Estimates, from a fitted model

Each compound, then its ML-estimated thermal conductivity [W/(cm K)]
CeHo3Al7Pd3Au2: 0.20
C3Se8: 0.026
KAgTe: 0.010
KEu2Cl7: 0.012
NaAl2AgS4: 0.012
GdIr: 0.20
hexagonal Ga5C3N [No. 194]: 0.072
YInS2O: 0.025